# Learned estimates of DFT results for known or invented materials

BaCa2Zn4 in Immm / ML-DFT (r2SCAN) / largest principal plasma frequency: 4.67 eV
CuMn4O8 in R-3m / ML-r2SCAN+U / magnon energy bandwidth: 68 meV
Th7PtPb8I42Br6 in P212121, 300 K / ML-r2SCAN+rVV10 / 100 × τ_4ph⁻¹/τ_total⁻¹ for heat-carrying modes: 17.1
Cs12La2Te4O17 in Pmmn / ML-DFT (r2SCAN) / first moment of the normalized phonon density of states: 208 cm-1
Sc3AuIn3Si2 in P-62m / ML-DFT (r2SCAN) / average volume per atom: 20.0 Å^3/atom
HfCo2Zn in P4/mmm / ML-DFT (r2SCAN) / 12 component of the elastic stiffness tensor in Voigt notation: 102 GPa
cubic ZnS(110) covered by Zr3Si(100) / ML-r2SCAN+rVV10 / interface dipole Δ: -1.04 eV
EuRh3Si2 in P6/mmm / ML-DFT (r2SCAN) / 12 component of the elastic stiffness tensor in Voigt notation: 87 GPa
PdSe in P42/m, Y on Pd's site, in the growth that favours it most / ML-r2SCAN with HSE06 band edges (remark: further charges may be stable) / defect formation energy at the valence band maximum (q = 0): 0.92 eV
CdVS3Cl in Pnma / ML-DFT (r2SCAN) / average LO phonon energy: 24.0 meV
CuCo2RhTe6 in P-31m / ML-r2SCAN+rVV10 / square root of the mean-square Fermi velocity: 4.66 ×10⁵ m/s
La4Ti3Te8S4 in C2 / ML-DFT (r2SCAN) / energy separation between the two lowest conduction bands: 0.08 eV